ML estimates for possibly hypothetical materials.

We ran ML-r2SCAN on Hf12FeNi2Sn3P2 in C2/m and found that its estimated energy band gap is 0.00 eV. We ran ML-r2SCAN on an amorphous SiO$_2$–HfO$_2$ dielectric stack incorporating a layer of La–Ta–O with cation fractions of 75% La and 25% Ta (remark: a learned potential made the glass; this method failed a lab check; the HfO2 is largely crystalline) and found that its threshold voltage shift ΔV$_{th}$ is -0.501 V. When the (123) facet of BaCu$_2$SnS$_4$ in I222 is calculated with ML-r2SCAN+rVV10, the E$_{surf}$ is 0.50 J m-2. We ran ML-r2SCAN on AlTa$_4$Te$_6$Se$_2$ in Imm2 and found that its estimated energy band gap is 0.00 eV. We ran ML-r2SCAN+rVV10 on the (112) facet of Be$_2$PdBr$_6$ in C2/m and found that its ionization energy is 6.72 eV. When the (102) facet of CaHf$_2$N$_3$ in Pnma is calculated with ML-r2SCAN, the E$_{ads}$(H) from r2SCAN is -0.40 eV. When V$_{\mathrm{Ba}}$ migration in Ba$_4$SmO(BO$_3$)$_3$ in Cm (ion charge: 2, path: the easiest) is calculated with ML-HSE06 on a learned potential's paths, the migration energy ΔE$_m$ is 1.01 eV. We ran ML-r2SCAN+rVV10 on monoclinic Ag$_2$SiS$_3$(001) deposited on tetragonal Cu$_2$ZnGeSe$_4$(001) (remark: this method failed a lab check) and found that its work of separation (WoS) is 0.61 J m-2.